# Values estimated by a neural network for real and hypothetical materials (not first-principles results)

[ML-r²SCAN with HSE06 band edges] orthorhombic Li2GeO3 (lithium metagermanate) (space group Cmc21, No. 36), N at the O position (NO), in the growth that favours it most (remark: further charges may be stable): formation energy (EF = Eg/2) = 2.31 eV
[an ML model of a dielectric-dependent hybrid + spin-orbit coupling] La0.5Y0.5InO3/SrHfO3 heterojunction grown on BaSnO3(001) (remark: this method failed a lab check): valence band offset (first layer relative to the second layer) = 0.58 eV
[ML-r2SCAN meta-GGA] tetragonal TaCrPt6 (space group P4/mmm, No. 123), (118) slab: surface energy = 2.14 J/m2
[ML-r2SCAN meta-GGA] orthorhombic BaTa3B2Mo4 (space group Imma, No. 74), (103) slab: surface energy = 1.84 J/m2
[ML-r²SCAN+rVV10] a-In2O3-ZnO-WO3 (29.1 mol% WO3 and 26.6 mol% In2O3, balance ZnO) (remark: a learned potential made the glass): ΔE_form = -1.88 eV per atom
[an ML model of an optimally tuned hybrid with spin-orbit coupling] hexagonal CaZnOS (calcium zinc oxysulfide) (space group P63mc, No. 186): estimated bandgap = 4.81 eV
[ML-r²SCAN, quasi-harmonic to first order] rhombohedral TbCo6P4 (space group R-3m, No. 166): r2SCAN-calculated average linear thermal expansivity at room temperature = 9.5 10⁻⁶/K
[ML-r²SCAN+rVV10] cubic Al3BiN4 (space group P-43m, No. 215): average linear thermal expansion coefficient at room temperature = 3.8 10⁻⁶/K
[ML-r²SCAN+rVV10] orthorhombic AuTi2N2 (space group Immm, No. 71), (010) slab: surface energy = 1.42 J/m2
[ML-r2SCAN meta-GGA] Zr3Be4Co2Ir3Ru12 (space group Cmc21), (010) surface: surface energy = 2.47 J/m2
[ML-r²SCAN+rVV10 with HSE06 band edges] NiSi2(110)/monolayer GaTe junction (remark: this method failed a lab check): n-type Schottky barrier = 0.86 eV
[ML-r²SCAN+U] Ca5GeO6 (space group C2/m), at 300 K: isotopically pure lattice thermal conductivity = 2.93 W/(m K)
[ML-r²SCAN+rVV10] a-Se65Bi35 (remark: a learned potential made the glass): ρ = 6.21 g/cm3
[ML-r²SCAN+rVV10 with HSE06 band edges] TaC(100)/monolayer WSSe (Se side down) junction (remark: this method failed a lab check): n-type Schottky barrier = 0.45 eV
[ML-HSE06 hybrid DFT] tetragonal SrZrN2 (space group P4/nmm, No. 129): estimated bandgap = 2.27 eV
[ML-r2SCAN meta-GGA] Bi4Sb2O9 (space group Aem2), (001) surface, from the bulk band edges: E_vac − E_VBM = 5.07 eV
[ML-r2SCAN meta-GGA] monoclinic InGeO3 (space group C2/m, No. 12): optical permittivity ε_opt = 4.17
[ML-r2SCAN meta-GGA] hexagonal ScAlO3 (scandium aluminate) (space group P63/mmc, No. 194), (10-10) slab, from the bulk band edges: E_vac − E_VBM = 6.12 eV
[ML-HSE06 hybrid DFT] orthorhombic Ti4FeN2 (space group Cmcm, No. 63): estimated bandgap = 0.00 eV
[an ML model of a learned potential] a-Al2O3-SiO2-Ta2O5 (40.3 mol% Al2O3 and 3.6 mol% Ta2O5, balance SiO2): ρ = 2.86 g/cm3
[ML-r²SCAN+D3] a-Sb47S27As19Si7 (remark: a learned potential made the glass): energy of formation per atom = -0.10 eV per atom
[ML-r²SCAN+rVV10] Au3In2Ge3P6 (space group I-43m), temperature: 300: direction-averaged phonon thermal conductivity of the isotopically pure crystal at room temperature from the Boltzmann transport equation with r2SCAN = 0.64 W/(m K)
[ML-r²SCAN with HSE06 band edges] monoclinic Hf3SnO8 (space group P2, No. 3), Fe at the Hf position (FeHf) (remark: further charges may be stable): (0/-1) acceptor level above the valence band = 1.62 eV
[ML-HSE06 hybrid DFT] a-Se55Si45 (remark: a learned potential made the glass): estimated electronic band gap ignoring tail states = 2.60 eV
[ML-r²SCAN with HSE06 band edges] cubic Sr6HfO8 (space group Fm-3m, No. 225), Zr at the Hf position (ZrHf) (remark: further charges may be stable): (0/-1) acceptor level above the valence band = 5.56 eV
[an ML model of a dielectric-dependent hybrid + spin-orbit coupling] SrSn0.75Ti0.25O3/PbHfO3 heterojunction grown on Ba0.5Sr0.5Hf0.25Sn0.75O3(001) (remark: this method failed a lab check): valence band offset (first layer relative to the second layer) = -1.14 eV
[ML-r2SCAN meta-GGA] monoclinic Lu2Sc8MoN8 (space group Pm, No. 6): incompressibility = 167 GPa
[ML-HSE06 hybrid DFT] orthorhombic La6FeBi3SbTe (space group Ibam, No. 72): estimated bandgap = 0.00 eV
[ML-HSE06 hybrid DFT] AlGaSi8Sb2C8 (space group C2): estimated bandgap = 1.48 eV
[ML-r2SCAN meta-GGA] monoclinic Tl2CeYS4 (space group P2/m, No. 10): optical permittivity ε_opt = 6.37
[ML-vdW-DF-cx] trigonal HfSe2 (hafnium diselenide) (space group P-3m1, No. 164), (0001) slab: surface energy = 0.12 J/m2
[ML-r²SCAN+rVV10 with HSE06 band edges] Pt(001) on MgTiO3(10−14): n-type Schottky barrier = 1.87 eV